A fitted model's guesses for possibly hypothetical materials (not calculations).

Calculations on the YB₂/Si (111) contact, with interfacial Er with ML-r2SCAN with HSE06 band edges (remark: this method failed a lab check; 4f levels left out) yield an n-type Schottky barrier height of 0.29 eV. Calculations on the NbB₂/H-terminated diamond (110) contact with ML-r2SCAN with HSE06 band edges (remark: this method failed a lab check) yield an n-type Schottky barrier height of 4.91 eV. Calculations on the PtSi/Ge (110) contact with ML-r2SCAN with HSE06 band edges (remark: this method failed a lab check) yield an n-type Schottky barrier height of 0.63 eV. With ML-r2SCAN with HSE06 band edges, we obtain for La3In on Ge(001) (remark: this method failed a lab check) an n-type Schottky barrier height of 0.24 eV. Calculations on the PdPb₂/Ge (110) contact with ML-r2SCAN with HSE06 band edges (remark: this method failed a lab check) yield an n-type Schottky barrier height of 0.64 eV. Calculations on LaZn5 on Si(111) with ML-r2SCAN with HSE06 band edges (remark: this method failed a lab check) yield an n-type Schottky barrier height of 0.41 eV. Calculations on the ScPd₂Ga/6H-SiC (0001) contact with ML-r2SCAN with HSE06 band edges (remark: this method failed a lab check) yield an n-type Schottky barrier height of 1.24 eV. Calculations on ZrNi on GaP(110) with ML-r2SCAN with HSE06 band edges (remark: this method failed a lab check) yield an n-type Schottky barrier height of 1.11 eV. Calculations on the NbNi₃/GaN (0001) contact with ML-r2SCAN with HSE06 band edges (remark: this method failed a lab check) yield an n-type Schottky barrier height of 1.04 eV. Calculations on the HfPt₃/AlGaN₂ (0001) contact with ML-r2SCAN with HSE06 band edges (remark: this method failed a lab check) yield an n-type Schottky barrier height of 1.96 eV. With ML-r2SCAN with HSE06 band edges, we obtain for RhTe on CdZnTe2(110) (remark: this method failed a lab check) an n-type Schottky barrier height of 0.91 eV. Calculations on TaMoN on Si(111) with ML-r2SCAN with HSE06 band edges (remark: this method failed a lab check) yield an n-type Schottky barrier height of 0.51 eV.